Estimated by a model fitted to DFT

## I4/mmm NbPd3(112) on Pm-3n Nb3Te(110)
surrogate r2SCAN+rVV10 results
work of separation W_sep: 4.4 J/m2

## Zr (10-11) (P63/mmc) on top of GaAs (110) (F-43m)
surrogate r2SCAN+rVV10 results
remark: this method failed a lab check: work of separation
work of separation W_sep: 2.64 J/m2